Output of a DFT surrogate for materials that may not exist

Within ML-PBEsol with spin–orbit coupling, Ca3Cu2Au4 (C2/m) is found to have a resistivity ρ at 300 K of 12.5 uOhm cm. Within ML-DFT (r2SCAN), Sc5Cu2 (C2/c) is found to have a resistivity ρ at 300 K of 180 uOhm cm. Within ML-DFT (r2SCAN), Ta8Zn3 (C2/m) is found to have a resistivity ρ at 300 K of 71 uOhm cm. Within ML-PBEsol with spin–orbit coupling, TiPd3 (Pm-3m) is found to have a resistivity ρ at 300 K of 21.3 uOhm cm. Within ML-DFT (r2SCAN), Ta7Nb5 (Immm) is found to have a resistivity ρ at 300 K of 22.6 uOhm cm. Ir3S (R-3c) was studied in ML-DFT (r2SCAN), where its resistivity ρ at 300 K equals 30.8 uOhm cm. Within ML-PBEsol with spin–orbit coupling, SrHg2Co2 (I4/mmm) is found to have a resistivity ρ at 300 K of 31.8 uOhm cm. Within ML-DFT (r2SCAN), Sr6Ge14Ru7O12 (P-1) is found to have a resistivity ρ at 300 K of 102 uOhm cm. Within ML-DFT (r2SCAN), Zr5Sc5AlSiRh12 (P3m1) is found to have a resistivity ρ at 300 K of 38.0 uOhm cm. Within ML-DFT (r2SCAN), Ni3In4Si2 (R3m) is found to have a resistivity ρ at 300 K of 11.5 uOhm cm. GaCoB (Pnma) was studied in ML-DFT (r2SCAN), where its resistivity ρ at 300 K equals 26.2 uOhm cm. Ni4In2N (I4/mmm) was studied in ML-DFT (r2SCAN), where its resistivity ρ at 300 K equals 24.0 uOhm cm. Hf2Pd5Au (P4/mmm) was studied in ML-DFT (r2SCAN), where its resistivity ρ at 300 K equals 12.2 uOhm cm. Within ML-DFT (r2SCAN), Th2Tl (I4/mcm) is found to have a resistivity ρ at 300 K of 45.7 uOhm cm. BaLa2Ru2Ir (P4/mmm) was studied in ML-DFT (r2SCAN), where its resistivity ρ at 300 K equals 28.0 uOhm cm. HfCo3B2 (Pn-3) was studied in ML-DFT (PBEsol), where its resistivity ρ at 300 K equals 49 uOhm cm.